Surrogate-model predictions

Task: estimate the surrogate r2SCAN result for vacancy-mediated As_O (V_O partner) with charge +1 in ZrO2 [P42/nmc] (tetragonal).
Answer: migration barrier 2.18 eV

Task: estimate the surrogate r2SCAN result for the -4 state of Sr_Al–V_Al pair in θ-Al2O3.
Answer: diffusion barrier 3 eV